A fitted model's guesses for real and hypothetical materials (not first-principles results).

Calculations on a neutral Mo vacancy in Li2Mo2O7 (P-1) (Mo-rich) with ML-r²SCAN yield a formation energy of 11.35 eV.
Calculations on the W(110)/1L-GaSe junction with ML-r2SCAN+rVV10 with HSE06 band edges (remark: this method failed a lab check) yield an electron barrier of 1.14 eV.
With ML-r2SCAN+rVV10, we obtain for rhombohedral TlBiS$_2$(0001) on triclinic HfZrO$_4$(001) [baddeleyite (001)] (remark: this method failed a lab check) a work of separation of 0.32 J/m².
With ML-r²SCAN, we obtain for Bi$_2$Hg$_5$Te$_{10}$Se$_5$ (P2$_1$3, cubic) a mean electron effective mass of 0.69 electron masses.
With ML-r²SCAN, we obtain for amorphous lanthanum zirconium oxide (Zr/(La+Zr) = 0.04) (remark: a learned potential made the glass) a static dielectric constant of 26.7.
Calculations on the (001) face of Ti$_3$Fe$_3$Li$_4$Sb$_2$O$_{16}$ (P1, triclinic) (from the bulk band edges) with ML-HSE06 yield an ionization potential of 4.92 eV.
With ML-r2SCAN+rVV10 with HSE06 band edges, we obtain for P41212 MgAs4(100) on C2/m Al2O3(100) a valence offset (film less substrate) of 3.80 eV.
With ML-r²SCAN, we obtain for AlGaN$_2$(000$\bar{1}$) contacted by IrSn an interface energy of 2.05 J/m².
Calculations on a two-layer FeI$_2$ slab with ML-r2SCAN+rVV10 (remark: this method failed a lab check) yield a work of separation of 0.216 J/m².
With ML-r2SCAN+rVV10, we obtain for amorphous Ag–Mg–Ge (58 at.% Ag, 9 at.% Mg and 33 at.% Ge) (remark: a learned potential made the glass) a density of 7.81 g/cm³.
With ML-r2SCAN+rVV10, we obtain for a two-layer Bi$_2$S$_3$ slab (remark: this method failed a lab check) a work of separation of 0.271 J/m².
Calculations on MnNi$_{14}$SrO$_{16}$ (Pmmm, orthorhombic) with ML-r2SCAN+U yield a hole mass of 2.58 m_e.
Calculations on amorphous As–Sb–Se (8 at.% As, 66 at.% Sb and 26 at.% Se) with ML-r2SCAN+rVV10 (remark: a learned potential made the glass) yield a formation energy of 0.01 eV/atom.
With ML-r²SCAN, we obtain for ZrGe$_7$F$_{32}$ (I$\bar{4}$3m, cubic) an electronic permittivity by r2SCAN of 1.98.
With ML-r2SCAN+rVV10, we obtain for Fm-3m Ag(100) on F-43m SiC(110) (remark: this method failed a lab check) a work of separation of 1.86 J/m².
Calculations on rhombohedral KNdTe$_2$(10$\bar{1}$4) contacted by fcc Cu(110) with ML-r2SCAN+rVV10 with HSE06 band edges (remark: this method failed a lab check; 4f levels left out) yield an electron barrier of 0.38 eV.
With ML-r2SCAN+rVV10, we obtain for the (010) face of La$_2$Te$_3$ (Fddd, orthorhombic) a surface energy of 0.48 J/m².
With ML-HSE06 + spin-orbit coupling, we obtain for the In$_{0.5625}$Ga$_{0.4375}$As$_{0.875}$P$_{0.125}$/In$_{0.625}$Al$_{0.1875}$Ga$_{0.1875}$As heterojunction, strained to GaSb (001) (remark: this method failed a lab check) a hole barrier from the first layer into the second of 0.10 eV.
Calculations on the (11$\bar{2}$0) face of MgBiTe (R$\bar{3}$m, rhombohedral) with ML-r2SCAN+rVV10 yield a work function of 4.34 eV.
Calculations on orthorhombic Rh$_2$S$_3$(100) contacted by tetragonal Cr$_5$B$_3$(101) with ML-r2SCAN+rVV10 with HSE06 band edges (remark: this method failed a lab check) yield an electron barrier of 0.37 eV.
With ML-r²SCAN, we obtain for the (112) face of Ta$_{14}$Al$_8$Ge$_3$Mo$_2$ (I4/mcm, tetragonal) an adsorption energy of H2O by r2SCAN of -1.16 eV.
Calculations on In0.5Ga0.5P/Al0.6875Ga0.3125As0.8125Sb0.1875 on In0.1875Al0.8125P(001) with ML-HSE06 + spin-orbit coupling (remark: this method failed a lab check) yield a hole barrier from the first layer into the second of -0.49 eV.
Calculations on the (11$\bar{2}$0) face of Zr$_9$CsO$_6$N$_6$ (P$\bar{6}$2m, hexagonal) with ML-r²SCAN yield a work function of 2.75 eV.
With ML-r2SCAN+rVV10, we obtain for C$_8$H$_{20}$Br$_3$PPd (Immm, orthorhombic) a mean electron effective mass of 4.0 electron masses.
Calculations on the (120) face of C$_{14}$H$_{12}$F$_2$N$_4$S$_2$ (P$\bar{1}$, triclinic) (from the bulk band edges) with ML-HSE06 yield an ionization potential of 6.19 eV.
With ML-r2SCANh, we obtain for a neutral O vacancy in CuZn8Al15O32 (R-3m) (O-rich) a formation energy of 3.43 eV.
Calculations on AlY$_6$La$_5$Si$_{19}$ (Imma, orthorhombic) with ML-r²SCAN yield a bulk modulus of 84 GPa.
Calculations on LiTlC$_2$O$_6$ (R$\bar{3}$, rhombohedral) with ML-r2SCAN, quasi-harmonic to first order yield a mean linear thermal expansion at 300 K by r2SCAN of 16.8 10⁻⁶/K.
With ML-r2SCAN+rVV10, we obtain for the (0001) face of SnGa$_{25}$CaAs$_{27}$ (R3m, rhombohedral) (from the bulk band edges) an ionization potential of 4.39 eV.
With ML-HSE06, we obtain for a nitrogen-for-oxygen substitution in ZnMgO$_2$ (P3m1, trigonal) (remark: further charges may be stable) a transition level above valence band (0/-1) of 1.96 eV.
Calculations on Ru$_2$NiIn$_2$AlSe$_6$ (P$\bar{3}$m1, trigonal) with ML-r2SCAN+rVV10 yield a bulk modulus of 58 GPa.
Calculations on a-Al$_2$O$_3$ with a crystalline Ni$_3$Ti metal gate, interfacial oxygen 2 nm⁻² with ML-r²SCAN (remark: a learned potential made the glass) yield a unrelaxed work of separation of 3.07 J/m².